Surrogate-model predictions

## tetragonal molybdenum dioxide (101) grown on lanthanum borate (100)
estimated r²SCAN+rVV10 results
remark: this method failed a lab check: work of separation
interfacial work of separation: 1.66 J m⁻²